Values estimated by a neural network for known or invented materials (not calculations).

At the ML-r²SCAN+rVV10 level, KNa2YbCl4F2 in P-1 shows a hole effective mass of 7.9 m0.
At the ML-r²SCAN+U level, the bismuth iron oxide Bi10Fe8O27 in Cm shows a hole effective mass of 3.3 m0.
According to ML-r2SCAN, InTa3(PO4)6 in P1 has a hole effective mass of 14.8 m0.
At the ML-r2SCAN level, the copper titanium tantalum oxide CuTiTaO5 in P21 shows a hole effective mass of 9.3 m0.
At the ML-r2SCAN level, CaY2S2F4 in I4/mmm shows a hole effective mass of 0.74 m0.
At the ML-r2SCAN level, Cs2Pt(CN)4F2 in C2/c shows a hole effective mass of 4.3 m0.
At the ML-r2SCAN level, C8H7NO3S in P21/m shows a hole effective mass of 6.4 m0.
According to ML-r²SCAN+rVV10, InGaTeSe4 in R32 has a hole effective mass of 1.48 m0.
According to ML-r²SCAN+U, MgZnMnSiO6 in Cmce has a hole effective mass of 4.2 m0.
According to ML-r²SCAN+rVV10, ordered NaI0.25Br0.75 in Cmmm has a hole effective mass of 1.97 m0.
At the ML-r2SCAN level, TmPSe in Pnma shows a hole effective mass of 0.59 m0.
At the ML-r2SCAN level, Ba2Al2BiPO10 in P-1 shows a hole effective mass of 6.9 m0.
At the ML-r²SCAN+rVV10 level, Pb(HF)2(AsF6)2 in P-1 shows a hole effective mass of 8.1 m0.
At the ML-r²SCAN+rVV10 level, C12H8CuMo3N4O11 in P-1 shows a hole effective mass of 16.9 m0.
At the ML-HSE06 with spin-orbit coupling where it matters, averaged at 300 K, over all directions level, the rubidium barium magnesium arsenide RbBa2Mg5As5 in P2/c shows an avg. mh* at the HSE06 level of 0.71 m0.
According to ML-r2SCAN, YGeNbO6 in P21/c has a hole effective mass of 4.9 m0.